Task: estimate the ML-r2SCAN+rVV10 result for Nowotny–Juza LiZnP (110) deposited on orthorhombic CdP2 (100) (remark: this method failed a lab check).
Answer: work per unit area to separate the interface into two free surfaces 0.84 J/m2

Task: estimate the ML-r2SCAN+rVV10 result for I4/mcm BaTe2(112) on Fm-3m KI(100), fit 2 (remark: this method failed a lab check).
Answer: work per unit area to separate the interface into two free surfaces 0.34 J/m2

Task: estimate the ML-r2SCAN+rVV10 result for Fm-3m Al(100) on I-42d CuGaSe2(110) (remark: this method failed a lab check).
Answer: work per unit area to separate the interface into two free surfaces 0.86 J/m2

Q: What does ML-r2SCAN+rVV10 give for H-phase Ti2AlN (0001) deposited on tetragonal Cu2WS4 (001) (remark: this method failed a lab check)?
A: The work per unit area to separate the interface into two free surfaces is 2.80 J/m2.